Estimates, from a fitted model

Columns: ML-estimated volume per atom V₀ [Å³]; ML-estimated modulus of rigidity [GPa]; ML-estimated Debye temperature [K]; ML-estimated fusion temperature [kelvin]; ML-estimated bulk modulus K [GPa]
Nb3Br7 = 25.6, 14.9, 182, 1000, 25.6
Tl3PH6C2O8 = 12.90, 8.7, 197, 600, 22.3
Ag7Se2N2F5 = 16.60, 10.8, 155, 700, 41.9
Cd4Br6O = 26.7, 10.2, 141, 810, 26.5
Pr2PCl3 = 26.4, 23.0, 252, 1300, 47.9
BaV1.97P0.03Ni3H2O10 = 11.38, 45.1, 442, 1400, 76
K2Co2Se3O12 = 14.52, 21.6, 313, 1000, 37.2
TbZnGa = 20.3, 58, 334, 1500, 76
Ag4Gd2NaSc3Se10 = 23.1, 25.1, 215, 1400, 57
Cs0.03F6GaK1.97Li = 12.93, 28.4, 397, 1100, 46.5
La3LuO6 = 16.89, 53, 359, 2500, 129
K5Cd3C3O9F5 = 15.00, 18.6, 291, 1100, 45.1
K3Yb0.2Eu0.8V2O8 = 16.25, 25.8, 328, 1500, 57
Ho2MoS6 = 21.9, 26.3, 264, 1600, 57
Sc8AuNC11Cl2 [Cc] = 13.53, 56, 483, 1800, 106
Li2MnH9 = 7.96, 21.4, 537, 520, 24.2
Ca3LuB3O9 = 11.96, 48.0, 492, 1800, 103
Sr14Si3N8 = 23.7, 30.6, 304, 1500, 57
SrH2CSO3F = 12.04, 18.6, 332, 720, 38.2
InAgGeS4 = 23.4, 16.7, 221, 1100, 36.7
CeCu3(OH)6Cl3 = 12.10, 21.5, 334, 860, 45.8
Fe7Si6CO24 = 11.29, 58, 575, 1500, 123
Ti2InO5 = 11.75, 65, 516, 1800, 163
Dy0.4Y0.6MnO3 = 11.91, 76, 479, 2100, 164